crystal  space group  case  theory  remark  result
Ti21Ga3Ag2Ge3C12  Pmmn  -  ML-r2SCAN  -  formation energy -0.8 eV per atom
NaCdPuS3  Cmcm  -  ML-r2SCAN  -  hole mass 3 m_e
KNbxSb1−xO3 (x = 0.5)–KxNa1−xTaO3 (x = 0.5) heterointerface on a (001) Ba0.5Sr0.5Zr0.25Sn0.75O3 substrate  -  -  an ML model of a dielectric-dependent hybrid + spin-orbit coupling  this method failed a lab check  hole barrier from the first layer into the second -0.2 eV
Y2Ni12P7  P-6  -  ML-r²SCAN+D4  -  formation energy -0.8 eV per atom
Y2Ta2GeSi  R3m  -  ML-r2SCAN  -  predicted band gap 0.0 eV
HfTa2Ti2NbMo3C8 (100) surface  C2  -  ML-r2SCAN  -  adsorption energy of NH3 by r2SCAN -1.0 eV
HfSnO4  Pbca  -  ML-HSE06  -  static dielectric constant 16
MoTa deposited on amorphous HfO2, with 4.5 O/nm² at the interface  -  -  ML-r2SCAN  a learned potential made the glass  unrelaxed work of separation 3.2 J/m²
VRe2N2  P-3m1  -  ML-r²SCAN+D4  -  formation energy -0.5 eV per atom
GaN–amorphous Ti0.6In0.4O1.8 interface  -  -  ML-r²SCAN with hybrid band edges  a learned potential made the glass; this method failed a lab check  electron barrier 0.4 eV
film of Fm-3m Pt (100) on Fm-3m BaTe (100)  -  -  ML-r²SCAN+rVV10 with HSE06 band edges  this method failed a lab check  electron barrier 0.6 eV
MgHf3Zn2Al18  F-43m  -  ML-r²SCANh  -  formation energy -0.2 eV per atom
alpha-strontium aluminate  -  Al-site Ti  ML-HSE06  further charges may be stable  transition level above valence band (+1/0) 4.9 eV
Pnma CaSnO3 (010) grown on Pnma Sr3GeO (010)  -  -  ML-r²SCAN+rVV10  this method failed a lab check  work of separation 2.2 J/m²
Pm-3m Fe4N(110) on Fm-3m Co2MnAl(110)  -  -  ML-r²SCAN+rVV10  this method failed a lab check  work of separation 4.2 J/m²
C18H12MnN2O4  P-1  -  ML-r2SCAN  -  mean electron effective mass 5 electron masses